Approximate values: calculated results with some random noise added.

System: Mg substituting for Ge or Si at the Si0.5Ge0.5/Si(111) heterointerface (2D concentration of 1.95×10¹⁴ atoms per cm²) (remark: the alloy is an ordered stand-in); functional: approximate r²SCAN; segregation energy from bulk Si0.5Ge0.5: about 0.01 eV.
Next is Pd migration by the interstitial mechanism in GaN (P63mc, wurtzite, charge 0), where approximate r²SCAN puts the migration barrier in the (0 0 1) plane at 0.79 eV.
For reference, the approximate HSE06 metastable (−2/−3) CTL below the CBM for the (C_O–Ta_Hf) defect complex in HfO2 (Pca21) is about 1.1 eV.
Within the approximate HSE06 approximation, the 3D migration barrier for copper interstitial migration in MgO (charge state +1) takes the value 0.6 eV.
Evaluating the CBM of the second layer relative to the first layer for InSb/In0.6875Ga0.3125Sb on In0.6875Ga0.3125Sb(001) with approximate HSE06 with spin–orbit coupling gives about -0.3 eV.
For MoSeTe on Mo0.5W0.5S2, the CBM of the top layer relative to the bottom layer at the approximate r2SCAN+rVV10 with HSE06 band edges level of theory is 1.04 eV.
For the (C_Si–O_C) defect complex in 3C-CSi (F-43m), the association energy (energy cost of separating the pair) for neutral pair from neutral constituents at the approximate HSE06 level of theory is 2.09 eV.
What does approximate HSE06 give for the (+2/0) CTL below the CBM of the (C_Si–V_O) defect complex in α-quartz O2Si (remark: C_Si–v_O(+2) may not be converged; C_Si–v_O(0) may not be converged; C_Si–v_O(0) has rearranged away from the named sites)? 4.93 eV.
Density functional theory with approximate HSE06 puts the association energy (energy cost of separating the pair) for neutral pair from neutral constituents for the (Al_Ga–Sc_Ga) defect complex in GaN at about 0.40 eV.
